Estimated by a model fitted to DFT

ML-estimated HSE06 run on In2O3 [Ia-3, #206], Co diffusing interstitially, bixbyite, neutral finished: migration barrier = 0.67 eV
ML-predicted HSE06 run on monoclinic ZrO2 [P2_1/c, #14], O self-interstitial adjacent to a Li-on-Zr substitution finished: binding energy (positive if they attract) (Fermi level at the conduction band's bottom) = -0.64 eV
surrogate HSE06 run on HfZrO4 [Pc], As on O's site next to Li on Hf's site, an ordered alloy finished: binding energy (positive if they attract) (As_O(+5) + Li_Hf(-1) → As_O–Li_Hf(+4)) = 5.38 eV
surrogate HSE06 run on beta-Ga2O3, W-on-Ga substitution adjacent to a Ge-on-Ga substitution (remark: shallow levels aren't counted) finished: transition level above valence band (+2/+1) = 3.22 eV
surrogate r2SCAN run on Sc2O3 [Ia-3], Sb migration by the interstitial mechanism, bixbyite, charge -1 finished: migration barrier = 1.22 eV
estimated HSE06 run on 4H-SiC [P63mc], Mg on Si's site next to Ru on Si's site (remark: shallow levels aren't counted) finished: transition level above valence band (0/-1) = 1.68 eV
estimated HSE06 run on InGaZnO4 [P2/m, #10], Ta-on-Zn substitution adjacent to a N-on-O substitution, an ordered alloy finished: binding energy (positive if they attract) (Fermi level at the conduction band's bottom) = 1 eV
ML-estimated HSE06 run on wurtzite ZnO [P6_3mc, #186], Nb-on-Zn substitution adjacent to an As-on-Zn substitution finished: binding energy (positive if they attract) (As_Zn(+2) + Nb_Zn(+3) → As_Zn–Nb_Zn(+5)) = -2.14 eV
surrogate HSE06 run on MgO [Fm-3m, #225], C interstitial adjacent to a La-on-Mg substitution (remark: shallow levels aren't counted) finished: transition level above valence band (0/-1) = 4.76 eV
surrogate r2SCAN run on GaP [F-43m, #216], diffusion of the La(Ga)-V(Ga) complex, zinc-blende, -3 charge state finished: migration barrier = 2.43 eV
estimated HSE06 run on diamond cubic Si [Fd-3m], Bi on Si's site next to interstitial vanadium (V, which isn't a vacancy) finished: binding energy (positive if they attract) (between neutral defects) = 0.55 eV
ML-HSE06 run on BN [F-43m, #216], La-on-B substitution adjacent to a C-on-B substitution finished: binding energy (positive if they attract) (between neutral defects) = 0.94 eV
estimated HSE06 run on Cu2O [Pn-3m, #224], P-on-Cu substitution adjacent to a Fe-on-Cu substitution (remark: shallow levels aren't counted) finished: transition level above valence band (+1/0) = 1.32 eV
ML-estimated HSE06 run on wurtzite AlN, Si-on-N substitution adjacent to an Ag-on-Al substitution (remark: shallow levels aren't counted) finished: transition level above valence band (+5/+4) = 0.29 eV
surrogate HSE06 run on α-quartz GeO2 [P3121], Mo on Ge's site next to Sb on Ge's site finished: binding energy (positive if they attract) (Mo_Ge(0) + Sb_Ge(0) → Mo_Ge–Sb_Ge(0)) = 0.51 eV
ML-r2SCAN run on TiSi2 [Fddd], W migration by the vacancy mechanism, C54, on Si's site, paired with a vacancy of Si finished: migration barrier = 2.15 eV
estimated HSE06 run on HfSiO4 [I41/amd], As on Si's site next to Ga on Si's site finished: binding energy (positive if they attract) (As_Si(-1) + Ga_Si(-1) → As_Si–Ga_Si(-2)) = -0.24 eV
ML-estimated HSE06 run on baddeleyite-type HfO2, N-on-O substitution adjacent to a B-on-Hf substitution finished: binding energy (positive if they attract) (B_Hf(-1) + N_O(-1) → B_Hf–N_O(-2)) = 0.13 eV
ML-HSE06 run on β-Si3N4, Zr-on-Si substitution adjacent to a Cd-on-Si substitution (remark: shallow levels aren't counted) finished: transition level below conduction band (-1/-2) = 4.07 eV
ML-predicted r2SCAN run on ZnS [F-43m, #216], vanadium diffusing interstitially, zinc-blende, +1 charge state finished: migration barrier = 1.06 eV
ML-estimated HSE06 run on 2H-MoS2, Si-on-S substitution adjacent to a Cl-on-S substitution finished: binding energy (positive if they attract) (between neutral defects) = 0.74 eV
surrogate HSE06 run on theta-Al2O3 [C2/m, #12], Al monovacancy adjacent to a Cd-on-Al substitution (remark: shallow levels aren't counted) finished: transition level below conduction band (+1/0) = 5.82 eV
ML-HSE06 run on zinc blende AlAs, vanadium interstitial adjacent to a Sc-on-Al substitution finished: binding energy (positive if they attract) (Fermi level at mid-gap) = 0.31 eV
estimated HSE06 run on rhombohedral LaAlO3, W-on-La substitution adjacent to a Cu-on-Al substitution finished: binding energy (positive if they attract) (between neutral defects) = 4.24 eV
estimated HSE06 run on α-quartz SiO2 [P3221], Sr on Si's site next to interstitial O finished: binding energy (positive if they attract) (Sr_Si(-2) + O_i(0) → Sr_Si–O_i(-2)) = 1.11 eV
ML-predicted HSE06 run on hexagonal La2O3 [P-3m1, #164], I-on-O substitution adjacent to a Ga-on-La substitution finished: binding energy (positive if they attract) (Ga_La(-2) + I_O(+1) → Ga_La–I_O(-1)) = 1.51 eV
ML-predicted HSE06 run on sphalerite ZnTe, Te monovacancy adjacent to a Nb-on-Zn substitution (remark: shallow levels aren't counted) finished: transition level above valence band (0/-1) = 1.75 eV
ML-HSE06 run on cassiterite (SnO2), H interstitial adjacent to a Hf-on-Sn substitution finished: binding energy (positive if they attract) (Hf_Sn(0) + H_i(+1) → Hf_Sn–H_i(+1)) = 0.15 eV
ML-estimated HSE06 run on BAs [F-43m, #216], Mo diffusing interstitially, zinc-blende, +2 charge state finished: migration barrier = 2.61 eV
ML-estimated HSE06 run on zircon (ZrSiO4), Zn-on-Si substitution adjacent to a Ni-on-Si substitution (remark: shallow levels aren't counted) finished: transition level above valence band (-2/-3) = 2.71 eV